Estimates from a network trained on simulations for real and hypothetical materials (not calculations)

compound	method	remark	electron barrier [eV]
Fm-3m Pt(100) on F-43m CdTe(110)	ML-r²SCAN+rVV10 with HSE06 band edges	this method failed a lab check	0.13
P6/mmm BaAg5(0001) on R-3m Ba2NF(10-14)	ML-r²SCAN+rVV10 with HSE06 band edges	this method failed a lab check	0.74
fcc Au(111) on a tetragonal InGaAs2(100) [zincblende (110)] substrate	ML-r²SCAN+rVV10 with HSE06 band edges	this method failed a lab check	0.12
tetragonal FePt(001) on a cubic Li2Te(110) substrate, fit 2	ML-r²SCAN+rVV10 with HSE06 band edges	this method failed a lab check	1.04
cubic VN(100) on a cubic TiNiSn(100) substrate	ML-r²SCAN+rVV10 with HSE06 band edges	this method failed a lab check	0.05
tetragonal Pd4Se(100) on a monoclinic ScTaO4(010) substrate	ML-r²SCAN+rVV10 with HSE06 band edges	this method failed a lab check	2.22
I41/amd YSi2(001) on Fm-3m NaH(100)	ML-r²SCAN+rVV10 with HSE06 band edges	this method failed a lab check	2.42
WC-type MoP(0001) on a cubic CaO(100) substrate	ML-r²SCAN+rVV10 with HSE06 band edges	this method failed a lab check	1.42
AlB2-type YSi2(11-20) on a tetragonal Ba3SiO5(001) substrate	ML-r²SCAN+rVV10 with HSE06 band edges	this method failed a lab check	2.60
F-43m NiMnSb(111) on R-3m Ge4As2Te7(0001)	ML-r²SCAN+rVV10 with HSE06 band edges	this method failed a lab check	0.08
AlB2-type ThNi2(0001) on a rock-salt PbPo(100) substrate	ML-r²SCAN+rVV10 with HSE06 band edges	this method failed a lab check	-0.15
Fm-3m Au(110) on I-43m Li3NbP4(110), fit 2	ML-r²SCAN+rVV10 with HSE06 band edges	this method failed a lab check	0.55
monoclinic Ni3Sn4(20-1) on an orthorhombic BiF3(010) substrate	ML-r²SCAN+rVV10 with HSE06 band edges	this method failed a lab check	1.24
Pnma Ni2Si(001) on Fm-3m Cs2ZrCl6(110)	ML-r²SCAN+rVV10 with HSE06 band edges	this method failed a lab check	0.88
hexagonal Re(0001) on a monoclinic Lu2SiO5(11-1) substrate	ML-r²SCAN+rVV10 with HSE06 band edges	this method failed a lab check	2.38
cubic PdCu3(100) on a trigonal Pr2O2Se(0001) substrate	ML-r²SCAN+rVV10 with HSE06 band edges	this method failed a lab check; 4f levels left out	1.50
fcc Al(100) on a tetragonal Ba3In2O6(001) substrate	ML-r²SCAN+rVV10 with HSE06 band edges	this method failed a lab check	-0.38
hexagonal Nb2GaC(10-10) on a monoclinic Te2O5(001) substrate	ML-r²SCAN+rVV10 with HSE06 band edges	this method failed a lab check	0.55
WC-type ZrTe(10-11) on a hexagonal AlN(10-10) substrate, fit 2	ML-r²SCAN+rVV10 with HSE06 band edges	this method failed a lab check	2.14
body-centered tetragonal In(101) on an orthorhombic Si2N2O(010) substrate, fit 3	ML-r²SCAN+rVV10 with HSE06 band edges	this method failed a lab check	4.25
cubic RuAl(111) on a β-BeO2H2(001) substrate	ML-r²SCAN+rVV10 with HSE06 band edges	this method failed a lab check	2.53
Fm-3m Ag(100) on F-43m GaP(100)	ML-r²SCAN+rVV10 with HSE06 band edges	this method failed a lab check	1.47
fcc Rh(100) on a cubic NaBr(100) substrate	ML-r²SCAN+rVV10 with HSE06 band edges	this method failed a lab check	1.54
Pm-3m TmIn3(100) on R-3c Al2O3(0001), fit 2	ML-r²SCAN+rVV10 with HSE06 band edges	this method failed a lab check; 4f levels left out	3.58